Learned estimates of DFT results for possibly hypothetical materials (not calculations)

Task: estimate the ML-PBE0 result for Ba4MgFeGe2O10 [P-1].
Answer: static dielectric constant 14.6